crystal & symmetry & functional & optical reflectivity R at 550 nm [%] \\
\hline
ordered Ga$_{0.5}$Al$_{0.5}$O & #166 & ML-r2SCAN meta-GGA & 41 \\